Cs2AgIn3Te6 in C2/c
functional: ML-r²SCAN+rVV10
predicted E_gap: 1.39 eV

monoclinic WPd8V2Ti in P2/m, #10
functional: ML-DFT (r2SCAN)
predicted E_gap: 0.00 eV

rhombohedral Ag7SbS6 in R3, #146
functional: ML-DFT (r2SCAN)
predicted E_gap: 0.52 eV

triclinic TiRb2Cl2Br4 in P1, #1
functional: ML-r²SCAN+rVV10
predicted E_gap: 1.90 eV

rhombohedral Hf2NaB5 in R-3m, #166
functional: ML-DFT (r2SCAN)
predicted E_gap: 0.00 eV

Mg9MnO8(VO4)2 in R-3m
functional: ML-r²SCAN+U+rVV10
predicted E_gap: 2.54 eV

orthorhombic CaGaB2O6 in Imm2, #44
functional: ML-DFT (r2SCAN)
predicted E_gap: 0.00 eV

hexagonal V2Ti2ZnC3 in P63/mmc, #194
functional: ML-DFT (r2SCAN)
predicted E_gap: 0.00 eV

tetragonal InS2 in I4/mcm, #140
functional: ML-r²SCAN+rVV10
predicted E_gap: 0.00 eV

monoclinic Ni5AlScY2La2 in P21/m, #11
functional: ML-DFT (r2SCAN)
predicted E_gap: 0.00 eV

triclinic ThLaCl7 in P1, #1
functional: ML-r²SCAN+rVV10
predicted E_gap: 4.12 eV

orthorhombic In2Mo2Pr in Pmmm, #47
functional: ML-DFT (r2SCAN)
remark: 4f levels left out
predicted E_gap: 0.00 eV